Task: estimate the ML-r2SCAN+rVV10 result for non-crystalline Zn0.82Ga0.18O1.09 (remark: a learned potential made the glass).
Answer: E 90 GPa

Q: What does ML-r2SCAN+rVV10 give for BiLaSr3S6 (space group R-3c) (remark: without LO-TO splitting)?
A: The highest Γ-point phonon frequency is 296 1/cm.

Task: estimate the ML-r2SCAN meta-GGA result for Hf2NiGe3Au3 (space group R3m).
Answer: bulk modulus B0 132 GPa

Task: estimate the ML-HSE06 hybrid DFT result for Li12Na2KRbGe4O16 (space group I4/m).
Answer: estimated Eg 5.83 eV